A fitted model's guesses for real and hypothetical materials.

When Al2BiYO6 [Pmn21, no. 31] is calculated with ML-hybrid DFT (HSE06), the estimated Eg is 4.55 eV. We ran ML-hybrid DFT (HSE06) on RuSc2N2 [C2/m, no. 12] and found that its estimated Eg is 0.00 eV. When Cs2La4O11 [C2/m] is calculated with ML-hybrid DFT (HSE06), the estimated Eg is 4.47 eV. We ran ML-hybrid DFT (HSE06) on La32SiN31 [Pm-3m, no. 221] and found that its estimated Eg is 0.00 eV. When RbMgSbTe3 [P21/c] is calculated with ML-hybrid DFT (HSE06), the estimated Eg is 1.69 eV. When KHg2GaTe4 [I-42m] is calculated with ML-HSE06+D3, the estimated Eg is 0.81 eV. When BiULuTe3Se3 [P1, no. 1] is calculated with ML-hybrid DFT (HSE06), the estimated Eg is 1.12 eV. We ran ML-hybrid DFT (HSE06) on Na3Pt5 [P4/mmm] and found that its estimated Eg is 0.00 eV. When Mn2LiCsCl6 [C2/c, no. 15] is calculated with ML-hybrid DFT (HSE06), the estimated Eg is 5.50 eV. When PtNa2K3F9 [P213, no. 198] is calculated with ML-hybrid DFT (HSE06), the estimated Eg is 5.11 eV. We ran ML-hybrid DFT (HSE06) on WNi3N2O12 [Pc, no. 7] and found that its estimated Eg is 2.85 eV. We ran ML-hybrid DFT (HSE06) on NaCeCoS3 [Cmcm] and found that its estimated Eg is 1.43 eV. When Sr3GaN3 [P4/mmm] is calculated with ML-hybrid DFT (HSE06), the estimated Eg is 0.74 eV. We ran ML-hybrid DFT (HSE06) on Mo2V2O11 [C2/c, no. 15] and found that its estimated Eg is 2.49 eV. When Nb4Ca5O15 [P63mc, no. 186] is calculated with ML-hybrid DFT (HSE06), the estimated Eg is 4.26 eV. We ran ML-hybrid DFT (HSE06) on Ti3GeCN [P-3m1, no. 164] and found that its estimated Eg is 0.00 eV.